# A fitted model's guesses for possibly hypothetical materials (not first-principles results)

crystal, space group, case, functional, remark, result
Zr6InC(10-17) surface, "R-3, rhombohedral", -, an ML model of the study of adsorption in HSE06+D4 (starting from r2SCAN's structures), -, adsorption energy E_ads of CO calculated using HSE06 with the D4 dispersion correction -3.8 eV
SrCu9Ge4(112) surface, "I4/mcm, tetragonal", -, ML-r2SCAN meta-GGA, -, surface energy 1.3 J/m²
"GaAs/In0.625Ga0.375As0.625Sb0.375 heterostructure, pseudomorphic on GaAs(001)", -, -, ML-HSE06 with spin–orbit coupling, this method failed a lab check, electron barrier from the first layer into the second layer -0.3 eV
AsSeS glass (atomic ratio As:Se:S = 38:38:24), -, -, ML-HSE06 hybrid DFT, a learned potential made the glass, predicted band gap excluding tail states 2.3 eV
hafnium (Hf), "P6_3/mmc, hexagonal", dilute Ge impurity, ML-r2SCAN meta-GGA, -, ΔH_sol (elemental solute reference) -0.6 eV
Zn0.8125Mg0.1875Se/Cd0.4375Mg0.5625Se on InP(001), -, -, ML-HSE06 with spin–orbit coupling, this method failed a lab check, electron barrier from the first layer into the second layer -0.1 eV
ordered RbNa3Ta1.5Nb1.5Au3Se8, "P-1, triclinic", point defect Mg_Nb, ML-DD-RSH-CAM, further charges may be stable, transition level ε(1+/0) measured from the VBM 0.4 eV
ordered TeBr0.5Cl0.5(010) surface, "C2/m, monoclinic", -, ML-r2SCAN+rVV10, -, surface energy 0.2 J/m²
R3c Ag3AsSe3(11-20) covered by I-42d CaGeN2(001), -, -, ML-r2SCAN+rVV10, this method failed a lab check, interface separation energy 1.3 J/m²
NdCu9Al2, "I4_1/amd, tetragonal", -, ML-r2SCAN meta-GGA, -, heat of formation -0.2 eV atom⁻¹
"Si–Ta–O–N glass (27.8 at.% Si, 6.5 at.% Ta, 53.2 at.% O and 12.5 at.% N)", -, -, an ML model of a learned potential, -, mass density (ρ) 3.4 g/cm^3
NaAlSe2, "Cmc2_1, orthorhombic", -, ML-r2SCAN meta-GGA, -, bulk elastic modulus 29 GPa
Ca2GdInO5, "Cmc2_1, orthorhombic", -, ML-r2SCAN meta-GGA, -, hole effective mass m_h* 3.0 m_e
PtZr, Pm-3m, (110) surface, ML-DFT-LDA, -, vacuum work function 4.0 eV
P4_2/mnm TiO2(110)/Pnma LaScO3(001), -, -, ML-r2SCAN+rVV10 with HSE06 band edges, -, hole barrier from the film into the substrate 0.3 eV
"Al–Hf–O–N glass (21.3 at.% Al, 16.7 at.% Hf, 55.2 at.% O and 6.8 at.% N)", -, -, ML-r2SCAN with HSE06's shift, a learned potential made the glass; this method failed a lab check, predicted Tauc bandgap E_g 4.7 eV
Mo(110) on N-ended Ta2N(11−21) (ε-Fe2N structure), -, -, ML-r2SCAN+rVV10, this method failed a lab check, work of interfacial separation per unit area 3.8 J/m²
"In0.6875Ga0.3125As0.4375Sb0.5625/HgCdSe (Hg fraction 0.0625) heterostructure, pseudomorphic on InP(001)", -, -, ML-HSE06 with spin–orbit coupling, this method failed a lab check, hole barrier from the first layer into the second layer 1.3 eV
K3MnH5, I4/mcm, "(110) surface, from the bulk band edges", ML-HSE06 hybrid DFT, -, ionization energy 4.6 eV
Cs2Hf15Cu9Bi9P5, "P6_3/mcm, hexagonal", -, "ML-r2SCAN, quasi-harmonic to first order", -, mean linear thermal expansion coefficient at 300 K from r2SCAN 12 ppm/K
lithium indium telluride (LiInTe2), "Pna2_1, orthorhombic", "(120) face, from the bulk band edges", ML-HSE06 hybrid DFT, -, ionization energy 6.0 eV
Cu7FeCr8O32, P-1, -, ML-r2SCAN+U, -, shear modulus μ 35 GPa
"PbZr0.75Ti0.25O3/LaGa0.75Sc0.25O3 heterostructure, pseudomorphic on KTa0.25Nb0.75O3(001)", -, -, an ML model of a dielectric-dependent hybrid with spin–orbit coupling, this method failed a lab check, electron barrier from the first layer into the second layer 2.2 eV
InAlAs2(001) contacted by PtAl2, -, -, ML-r2SCAN with HSE06 band edges, this method failed a lab check, electron injection barrier 0.6 eV
V3NiPt2, "P4/mmm, tetragonal", -, ML-r2SCAN meta-GGA, -, predicted band gap 0.0 eV
Ag5MgNbO6, "P-31c, trigonal", -, ML-HSE06 hybrid DFT, -, predicted band gap 1.9 eV
Mg3VPS4O4, "I-42d, tetragonal", -, ML-r2SCAN meta-GGA, -, shear modulus μ 22 GPa
Pd8SnTe2, Cm, -, ML-r2SCAN meta-GGA, -, predicted band gap 0.0 eV
Pd3Bi(112) surface, "I4/mmm, tetragonal", -, ML-r2SCAN meta-GGA, -, r2SCAN-calculated sulfur adsorption energy ΔE_S -1.1 eV
"AlGaN (Al fraction 0.5)/In0.125Al0.75Ga0.125N heterostructure, pseudomorphic on In0.3125Al0.6875N(10−10)", -, -, ML-HSE06 with spin–orbit coupling, this method failed a lab check, hole barrier from the first layer into the second layer 0.1 eV
F-43m ZnSe(110) covered by Cmcm SrSn(111), -, -, ML-r2SCAN+rVV10, this method failed a lab check, interface separation energy 0.8 J/m²
Si6H8AgISe2, "P-1, triclinic", -, ML-r2SCAN+rVV10, -, bulk elastic modulus 12 GPa